These calculated values have been blurred a little, so none is exact

compound	space group	case	method	remark	result
monoclinic hafnium oxide	P21/c	migration of the K interstitial, q = +1	approximate r2SCAN	-	migration barrier Em in the [0 1 0] direction 1.98 eV
β-gallium oxide	-	complex formed by a Li-for-Ga substitution and a Sn-for-Ga substitution (LiGa–SnGa)	approximate HSE06	-	ε(2+/+) − Ev 0.47 eV
3C-silicon carbide	F-43m	migration of the Be interstitial, q = +2	approximate HSE06	-	migration barrier in all three dimensions 2.62 eV
alpha-alumina	-	complex formed by a C-for-O substitution and a H interstitial defect (C_O–H_i)	approximate HSE06	-	association energy (neutral pair from neutral constituents, > 0 is attractive) 4.97 eV
bixbyite yttrium oxide	-	complex formed by a F-for-O substitution and a Hf-for-Y substitution (FO–HfY)	approximate HSE06	-	association energy (F_O⁻ + Hf_Y⁻ -> (F_O-Hf_Y)²⁻, > 0 is attractive) 0.56 eV
HfZrO4 (HZO)	Pc	complex formed by a C-for-O substitution and a Si-for-Hf substitution (CO–SiHf), an ordered alloy	approximate HSE06	the host may rearrange around C_O–Si_Hf(+6); C_O–Si_Hf(+6) may not be converged	ε(6+/4+) − Ev 2.42 eV
monoclinic zirconia	-	complex formed by a Ge-for-Zr substitution and a Hf-for-Zr substitution (GeZr–HfZr)	approximate HSE06	-	ε(+/0) − Ev 0.85 eV
wurtzite gallium nitride	P63mc	complex formed by a P-for-N substitution and a Be interstitial defect (P_N–Be_i)	approximate HSE06	-	association energy (P_N⁰ + Be_i²⁺ -> (P_N-Be_i)²⁺, > 0 is attractive) -0.02 eV
α-quartz silica	-	complex formed by a Ga-for-Si substitution and a P-for-Si substitution (GaSi–PSi)	approximate HSE06	-	ε(+/0) − Ev 0.66 eV
cubic diamond (carbon)	-	complex formed by a substitutional P dopant and a substitutional S dopant (PC–SC)	approximate HSE06	-	association energy (P_C⁺ + S_C⁰ -> (P_C-S_C)⁺, > 0 is attractive) -0.58 eV
diamond-cubic germanium	-	complex formed by a substitutional B dopant and a substitutional N dopant (BGe–NGe)	approximate HSE06	-	association energy (B_Ge⁻ + N_Ge⁺ -> (B_Ge-N_Ge)⁰, > 0 is attractive) -0.38 eV
wurtzite aluminum nitride	-	complex formed by a Ge-for-Al substitution and a N monovacancy (GeAl–VN)	approximate HSE06	-	ε(+/0) − Ev 3.51 eV